Task: estimate the ML-r²SCAN+rVV10 with HSE06 band edges result for F-43m NdPdBi(110) on a R-3 ZnGeO3(0001) substrate (remark: 4f levels left out).
Answer: valence offset (film less substrate) 4.2 eV